Compound	Method	Remark	Young's modulus [GPa]
a-Lu0.67Y0.19Hf0.14O1.57	ML-r2SCAN+rVV10	a learned potential made the glass	122
amorphous W0.69Mo0.13B0.18 alloy	ML-r2SCAN	a learned potential made the glass; the modulus is about 15% above a fully relaxed glass's	249
amorphous Si57Ta25Ba18 oxide	ML-r2SCAN+rVV10	a learned potential made the glass	61
a-AlYSiOxNy (Al:Y:Si = 75:17:8, O:N = 68:32)	ML-r2SCAN+rVV10	a learned potential made the glass	158
a-Sb0.23Te0.69S0.08	ML-r2SCAN+rVV10	a learned potential made the glass	20.5
a-La0.73Si0.27O1.635	ML-r2SCAN+rVV10	a learned potential made the glass	78
amorphous B80Si16P4 oxide	ML-r2SCAN+rVV10	a learned potential made the glass	32.3
amorphous Zr73La16N11 oxide	ML-r2SCAN+rVV10	a learned potential made the glass	122
amorphous Si73B27 oxynitride with 14% N	ML-r2SCAN+rVV10	a learned potential made the glass	68
a-Ga0.09Hf0.07Te0.29S0.55	ML-r2SCAN+rVV10	a learned potential made the glass	23.2
amorphous W0.58Ti0.42 alloy	ML-r2SCAN	a learned potential made the glass; the modulus is about 15% above a fully relaxed glass's	146
amorphous S39Hf36P25 oxide	ML-r2SCAN+rVV10	a learned potential made the glass	63